Machine-learning estimates, not calculations

Task: estimate the ML-r²SCAN+rVV10 result for tetragonal Hf<sub>2</sub>Ge(112) on a cubic CoSi(111) substrate.
Answer: work of interfacial separation 4.2 J/m^2

Q: What does ML-r²SCAN+rVV10 give for rhombohedral RbErO<sub>2</sub>(0001) on a monoclinic MgV<sub>2</sub>O<sub>6</sub>(001) substrate?
A: The work of interfacial separation is 0.3 J/m^2.

Task: estimate the ML-r²SCAN+rVV10 result for tetragonal Ca<sub>4</sub>As<sub>2</sub>O(001) on a cubic AgBr(100) substrate.
Answer: work of interfacial separation 1 J/m^2

Task: estimate the ML-r²SCAN+rVV10 result for the CuPd(110)/HfSi(111) interface (remark: this method has passed no lab check, and failed one on pairs that react).
Answer: work of separation (WoS) 3.6 J/m^2